Properties predicted by machine learning for possibly hypothetical materials (not first-principles results)

InAs₁₋ₓPₓ (x = 0.0625)/AlAs₁₋ₓSbₓ (x = 0.6875) heterojunction, (110) orientation, at the in-plane lattice constant of InP
functional: ML-HSE06+SOC
remark: this method failed a lab check
CBM of AlAs₀.₃₁₂₅Sb₀.₆₈₇₅ relative to InAs₀.₉₃₇₅P₀.₀₆₂₅: 0.8 eV

Si₁₋ₓGeₓ (x = 0.5)/Ge heterojunction, (110) orientation, at the in-plane lattice constant of GaAs
functional: ML-HSE06+SOC
remark: this method failed a lab check
CBM of Ge relative to Si₀.₅Ge₀.₅: 0.1 eV

In₀.₃₁₂₅Ga₀.₆₈₇₅As₀.₉₃₇₅P₀.₀₆₂₅/InₓAl₁₋ₓP (x = 0.25) heterojunction, (001) orientation, at the in-plane lattice constant of GaAs
functional: ML-HSE06+SOC
remark: this method failed a lab check
CBM of In₀.₂₅Al₀.₇₅P relative to In₀.₃₁₂₅Ga₀.₆₈₇₅As₀.₉₃₇₅P₀.₀₆₂₅: 0.2 eV

In₀.₉₃₇₅Ga₀.₀₆₂₅As₀.₀₆₂₅P₀.₉₃₇₅/AlₓGa₁₋ₓSb (x = 0.9375) heterojunction, (001) orientation, at the in-plane lattice constant of In₀.₈₇₅Al₀.₁₂₅As
functional: ML-HSE06+SOC
remark: this method failed a lab check
CBM of Al₀.₉₃₇₅Ga₀.₀₆₂₅Sb relative to In₀.₉₃₇₅Ga₀.₀₆₂₅As₀.₀₆₂₅P₀.₉₃₇₅: 0.9 eV